Estimated by a model fitted to DFT

The Ca_Zr substitutional defect directly beside one K atom in an interstitial position in monoclinic ZrO2 was studied in surrogate HSE06, where its binding energy (positive if they attract) (Ca_Zr(-2) + K_i(+1) → Ca_Zr–K_i(-1)) equals 0.72 eV.
The Zn_Al-Cu_i complex in theta-Al2O3 was studied in ML-HSE06, where its binding energy (positive if they attract) (Zn_Al(-1) + Cu_i(-1) → Zn_Al–Cu_i(-2)) equals 0.15 eV.
Ag on B's site next to O on N's site in cubic BN was studied in ML-predicted HSE06, where its pair binding energy (Ag_B(-2) + O_N(+1) → Ag_B–O_N(-1)) equals 3.32 eV.
Within estimated HSE06, a complex of interstitial Cl and a vacancy left by a missing O atom at nearest-neighbour separation in rutile TiO2 is found to have a binding energy (positive if they attract) (v_O(+2) + Cl_i(0) → v_O–Cl_i(+2)) of 0.59 eV.
A single Cl atom replacing Si immediately neighbouring substitutional Be on the Si site in 4H-SiC was studied in estimated HSE06, where its energy released by the reaction Be_Si(-2) + Cl_Si(+2) → Be_Si–Cl_Si(0) equals 2.24 eV.
Within surrogate HSE06, Si substituting for Te and the Te interstitial side by side in zinc-blende ZnTe is found to have a fixed-charge binding energy (q = +2) of 1.16 eV.
Within surrogate HSE06, the nearest-neighbour pair of B at a site normally held by Ga and Cr at an interstitial site in hexagonal GaN is found to have a binding energy in the neutral charge state of 1.29 eV.
C on the O sublattice adjacent to Li substituting for Si in α-quartz SiO2 was studied in ML-predicted HSE06, where its energy released by the reaction C_O(-2) + Li_Si(-3) → C_O–Li_Si(-5) equals -4.06 eV.